These calculated values have been blurred a little, so none is exact.

The approximate r²SCAN+rVV10 with HSE06 band edges result for the valence-band offset (Zn3P2 minus YScO3) of a film of tetragonal Zn3P2(100) on perovskite YScO3(001) is 2.4 eV.
Q: What is the approximate PBE0 double donor level (1+/2+) above E_v for the nitrogen-boron pair (N_i–B_Al) in wurtzite AlN (P6_3mc, No. 186)? A: 1.4 eV.
For platinum hopping between interstitial positions in BeO (P6_3mc, No. 186, wurtzite, charge state 0), we find the approximate HSE06 energy barrier for migration within the (0 0 1) plane to be about 1.25 eV.
The value we adopt for the approximate HSE06 dopant segregation energy (interface minus Si bulk) of substitutional Be on Ge or Si sites at the Si0.5Ge0.5/Si(110) interface (impurity sheet density 1.19×10¹⁴ cm⁻²) (remark: the alloy is an ordered stand-in) is -0.7 eV.
The entry for sample 15 of Si0.5Ge0.5 contacted by amorphous Ti0.50(Si,Ge)0.50 with the Si atom at site 1 of plane 1 (adjacent to 3 Ge and 1 Si) replaced by As records the approximate r²SCAN (Ansatz, on VASP's structure) ΔE_seg (bulk reference) as -0.75 eV.
The entry for germanium hopping between interstitial positions in GaN (P6_3mc, No. 186, wurtzite, charge state +4) (remark: In r2SCAN a form with the displaced host atom further from the guest, or the host further rearranged, lies up to 0.5 eV below the lowest compact form) records the approximate HSE06 energy barrier for migration within the (0 0 1) plane as 2.20 eV.
Evaluating the interfacial segregation energy relative to bulk Si0.5Ge0.5 for Na as an interstitial at the interface of Si0.5Ge0.5 on Si(111) (1.95×10¹⁴ per cm²) (remark: the alloy is an ordered stand-in) with approximate r2SCAN gives about -0.05 eV.
The approximate r²SCAN+rVV10 with HSE06 band edges value of the valence-band offset (Bi2Te2Se minus PtSe2) for monolayer PtSe2 stacked on monolayer Bi2Te2Se (remark: this method failed a lab check: barrier for holes) is 0.52 eV.
Here the two-dimensional migration barrier ΔE_m in the (0 0 1) plane (upper limit) for Hf migration by the interstitial mechanism in InGaZnO4 (P2/m, ordered crystalline, charge +4) (remark: In r2SCAN a form with the displaced host atom further from the guest, or the host further rearranged, lies up to 0.9 eV below the lowest compact form) is given by approximate r2SCAN as about 2.3 eV.
If approximate r2SCAN is used for In in place of Ge or Si at the interface of Si on Si0.75Ge0.25(001) (0.83×10¹⁴ per cm²) (remark: the alloy is an ordered stand-in), the resulting dopant segregation energy (interface minus Si bulk) is about -0.1 eV.
Going by approximate HSE06, the energy barrier for migration within the (0 0 1) plane for vacancy-assisted diffusion of substitutional phosphorus on nitrogen sites in BN (P6_3/mmc, No. 194, hexagonal, charge state +1) should be 5.45 eV.
With exchange and correlation described by approximate HSE06, the shift of the VBO and CBO (In0.5Al0.5As − In0.5Ga0.5As) for Fe in place of Al, Ga or In at the interface of In0.5Al0.5As on In0.5Ga0.5As(001) (1.44×10¹⁴ per cm²) is 0.00 eV.
